A fitted model's guesses for real and hypothetical materials.

Al1 Pa1 U1 (space group P-3m1) by ML-DFT-r2SCAN → electron-phonon resistivity at 300 K 58 μΩ cm
As1 Sb2 Te1(11-26) slab (space group R-3m) by ML-r2SCAN+rVV10 → E_vac − E_F 4.37 eV
Sb1 Sc3 Si1(210) slab (space group Cmmm) by ML-DFT-r2SCAN → γ_surf 1.18 J/m2
Co1 Y1 (space group Pm-3m) by ML-DFT-r2SCAN (remark: without LO-TO splitting) → maximum zone-center phonon frequency (no LO-TO splitting) 162 1/cm
monolayer WSSe (Se side down) on Sb(01-12) by ML-r2SCAN+rVV10 with HSE06 band edges (remark: this method failed a lab check) → n-type Schottky barrier height 0.94 eV
C8 Hf8 S7 Te1 Zr8 (space group Cm) by ML-DFT-r2SCAN → plasma frequency 2.93 eV
InAs0.5P0.5/Al0.25Ga0.75As0.5Sb0.5 on GaSb(001) by ML-HSE06 + SOC (remark: this method failed a lab check) → ΔE_v (InAs0.5P0.5 relative to Al0.25Ga0.75As0.5Sb0.5) -0.46 eV
Ca on CdTe(001) by ML-DFT-r2SCAN → interfacial energy per unit area (γ_int) -3.67 J/m2
Mg1 Ni2 Y2 (space group P4/mbm) by ML-DFT-r2SCAN → G 26.9 GPa
amorphous Si–B–Al–O–N (18.5 at.% Si, 9.8 at.% B, 9.4 at.% Al, 55.5 at.% O and 6.9 at.% N) by ML-r2SCAN+rVV10 (remark: a learned potential made the glass) → density (d) 2.33 g/cm^3
amorphous In–Ge–Sn–O (28.1 at.% In, 7.6 at.% Ge, 2.3 at.% Sn and 62 at.% O) by ML-r2SCAN+rVV10 (remark: a learned potential made the glass) → density (d) 6.42 g/cm^3
MgEr on an AlN(000-1) substrate by ML-DFT-r2SCAN → interfacial energy per unit area (γ_int) 1.03 J/m2
tetragonal SnO2(100) covered by orthorhombic P(010) by ML-r2SCAN+rVV10 with HSE06 band edges → ΔE_v (P relative to SnO2) 3.47 eV
Au1 Br1 O2 Rb1 (space group C2/m) by ML-r2SCAN+rVV10 → m_e* 2.35 m_0
Mn2 O3 Zn1 (space group C2/m) by ML-DFT-HSE06 → estimated energy gap 2.28 eV
B3 Hf2 (space group Cmcm) by ML-DFT-r2SCAN → plasma frequency 4.37 eV
Cs1 K1 S1(001) slab (space group C2/m), from the bulk band edges by ML-DFT-r2SCAN → VBM depth below vacuum 2.76 eV
Ga2 O9 Sc4 (space group P2_1/c) by ML-DFT-r2SCAN → G 71 GPa
amorphous Si–B–O–N (22.2 at.% Si, 19.7 at.% B, 26.1 at.% O and 31.9 at.% N) by ML-DFT-r2SCAN (remark: a learned potential made the glass) → low-frequency dielectric constant 5.35
amorphous Te46Ti36Ta18 oxide by ML-r2SCAN with HSE06's shift (remark: a learned potential made the glass; this method failed a lab check) → estimated Tauc gap 3.74 eV
largely disordered Nb3Tl/a-HfSiO4 gate stack by ML-DFT-r2SCAN (remark: a learned potential made the glass) → unrelaxed work of adhesion 1.42 J/m2
iron diboride (FeB2) (space group P6/mmm), (10-11) facet by ML-RPBE → RPBE adsorption energy of H -0.26 eV
YMg5Rh2 (space group Immm) by ML-DFT-r2SCAN → plasma frequency 4.72 eV
W2B on Si(111) by ML-DFT-r2SCAN → interfacial energy per unit area (γ_int) 1.62 J/m2